Estimates for ideal, clean interfaces

LaRh$_2$(110)/Sr$_2$B$_2$O$_5$(101) / ML-predicted r²SCAN+rVV10 (remark: this method failed a lab check: work of separation) / work of separation: 1.31 J/m²
cubic C(111)/BeS(110) / ML-predicted r²SCAN+rVV10 / work of separation: 1.78 J/m²
Al(110)/CsAgO(110) / ML-predicted r²SCAN+rVV10 (remark: this method failed a lab check: work of separation) / work of separation: 0.78 J/m²
CoSi(100)/cubic GaN(100) / ML-predicted r²SCAN+rVV10 (remark: this method failed a lab check: work of separation) / work of separation: 4.14 J/m²
Ca$_2$Nb$_2$O$_7$(110)/ScTaO$_4$(110) / ML-predicted r²SCAN+rVV10 / work of separation: 1.08 J/m²
VN(100)/cubic CuI(110) / ML-predicted r²SCAN+rVV10 (remark: this method failed a lab check: work of separation) / work of separation: 0.56 J/m²
Ag(110)/WB(001) / ML-predicted r²SCAN+rVV10 / work of separation: 2.22 J/m²
Na(110)/PbZrO$_3$(100) / ML-predicted r²SCAN+rVV10 (remark: this method failed a lab check: work of separation) / work of separation: 0.98 J/m²
InS(100)/LaCuO$_2$(01$\bar{1}$2) / ML-predicted r²SCAN+rVV10 / work of separation: 0.5 J/m²
P4/mmm CuAu(001) on R-3m As(0001) / ML-predicted r²SCAN+rVV10 / work of separation: 1.67 J/m²
Co$_2$MnGa(110)/Hf$_5$Ge$_3$(10$\bar{1}$0) / ML-predicted r²SCAN+rVV10 / work of separation: 4.07 J/m²
Gd$_3$NbO$_7$(100)/YAlO$_3$(100) / ML-predicted r²SCAN+rVV10 / work of separation: 2.06 J/m²
LaS(100)/Co$_2$MnGe(110) / ML-predicted r²SCAN+rVV10 / work of separation: 1.98 J/m²
Ni(001)/PdSi(011) (MnP type) / ML-predicted r²SCAN+rVV10 (remark: this method has passed no lab check, and failed one on pairs that react) / work of separation: 3.74 J/m²
Sn$_2$S$_3$(001)/SiO$_2$(101) [I$\bar{4}$2d] / ML-predicted r²SCAN+rVV10 / work of separation: 1.46 J/m²
NdZn(110)/tetragonal MoO$_2$(001) / ML-predicted r²SCAN+rVV10 / work of separation: 2.56 J/m²
Fm-3m YH2(111) on Cmcm Zr3AlN(001) / ML-predicted r²SCAN+rVV10 / work of separation: 1.97 J/m²
ThN(110)/PbS(110) / ML-predicted r²SCAN+rVV10 (remark: this method failed a lab check: work of separation) / work of separation: 1.71 J/m²
Pd$_2$Si(11$\bar{2}$1)/RuB$_2$(001) / ML-predicted r²SCAN+rVV10 / work of separation: 3.53 J/m²
NbGa$_3$(001)/Sb(0001) / ML-predicted r²SCAN+rVV10 / work of separation: 1.22 J/m²
Pnma FeB(210) on Pm-3m KMgF3(100) / ML-predicted r²SCAN+rVV10 (remark: this method failed a lab check: work of separation) / work of separation: 0.65 J/m²
Cmcm SrSn(111) on Fm-3m InTe(110) / ML-predicted r²SCAN+rVV10 / work of separation: 1.02 J/m²
P3121 IrGe4(10-11) on Fm-3m LaSe(100) / ML-predicted r²SCAN+rVV10 / work of separation: 1.66 J/m²
Fm-3m CaO(100) on Fm-3m CaSe(100) / ML-predicted r²SCAN+rVV10 / work of separation: 0.47 J/m²